Estimates for ideal, clean interfaces

| formula | method | remark | result |
|---|---|---|---|
| C2/c Cu6Sn5(001) with a Pm-3n Nb3Au(100) overlayer | ML-r2SCAN+rVV10 | - | ideal work of separation (W_sep) 3.27 J/m² |
| R-3c LaCuO3(01-12) on P42/mnm GeO2(100) | ML-r2SCAN+rVV10 | this method failed a lab check: work of separation | ideal work of separation (W_sep) 0.89 J/m² |
| R-3c LaAlO3(10-14) with a R-3 MgPdF6(01-12) overlayer | ML-r2SCAN+rVV10 | - | ideal work of separation (W_sep) 1.65 J/m² |
| Pm-3m PbTiO3(100) on P4/nmm WO3(001) | ML-r2SCAN+rVV10 | - | ideal work of separation (W_sep) 0.74 J/m² |
| P6_3/mcm Nb5N6(10-10) with a Fm-3m Ir(100) overlayer | ML-r2SCAN+rVV10 | - | ideal work of separation (W_sep) 5.04 J/m² |
| Ni(111)/MnP-type PdSi(011) | ML-r2SCAN+rVV10 | this method has passed no lab check, and failed one on pairs that react | separation work 3.63 J/m² |
| I-42m Cu2ZnGeS4(110) with a C2/c Cu6Sn5(001) overlayer | ML-r2SCAN+rVV10 | this method failed a lab check: work of separation | ideal work of separation (W_sep) 1.47 J/m² |
| R-3m AgScO2(01-12) with a Cmcm ScSi(111) overlayer | ML-r2SCAN+rVV10 | this method failed a lab check: work of separation | ideal work of separation (W_sep) 1.59 J/m² |
| R-3m RbPrSe2(10-14) with a Pnma YF3(010) overlayer | ML-r2SCAN+rVV10 | - | ideal work of separation (W_sep) 0.48 J/m² |
| Fm-3m PbS(111) with a Fm-3m ZrO2(111) overlayer | ML-r2SCAN+rVV10 | - | ideal work of separation (W_sep) 0.33 J/m² |
| Fm-3m Co2FeAl(111) with a Pm-3m NbRh3(111) overlayer | ML-r2SCAN+rVV10 | - | ideal work of separation (W_sep) 4.1 J/m² |
| P-6m2 MoC(10-10) with a P6_422 TaSi2(10-11) overlayer | ML-r2SCAN+rVV10 | - | ideal work of separation (W_sep) 4.36 J/m² |
| Pm-3m ErMg(100) with a P6/mmm NbAu2(11-20) overlayer | ML-r2SCAN+rVV10 | - | ideal work of separation (W_sep) 3.38 J/m² |
| P42/n Zr3Si(110) on R-3m Sr3V2O8(01-12) | ML-r2SCAN+rVV10 | this method failed a lab check: work of separation | ideal work of separation (W_sep) 1.8 J/m² |
| Cc Cu2SnS3(010) on Cc Ga2Se3(010) | ML-r2SCAN+rVV10 | - | ideal work of separation (W_sep) 1.15 J/m² |
| Fd-3m MgCu2(100) with a Fm-3m Ni(111) overlayer | ML-r2SCAN+rVV10 | - | ideal work of separation (W_sep) 3.12 J/m² |